Ni7TePt7Se (P42/mmc, #131) by ML-DFT-PBEsol => elastic shear modulus 59 GPa
amorphous P84Fe9Ti7 oxide by ML-r2SCAN with HSE06's shift (remark: a learned potential made the glass; this method failed a lab check) => predicted Tauc band gap 4.4 eV
P4/mmm CoPt(100)/Fm-3m CrN(100) by ML-r2SCAN+rVV10 with HSE06 band edges (remark: this method failed a lab check) => n-type SBH 0.4 eV
SrCa3Mg4Si8O24 (P4mm), at 300 K by ML-DFT-r2SCAN => κL (isotopically pure) 4 W/(m K)
K4TbCdBiBr12 (P1, #1) by ML-r2SCAN+rVV10 => electron effective mass m* 1.7 m_0
Zr2Al (I4/mcm, #140), (001)-oriented surface by ML-DFT-r2SCAN => electron work function 4.3 eV
Na5EuTaP4 (Cc, #9) by ML-DFT-r2SCAN => static dielectric constant 12
Zn3Al10As4Te12 (P1) by ML-DFT-HSE06 => predicted bandgap energy 2.1 eV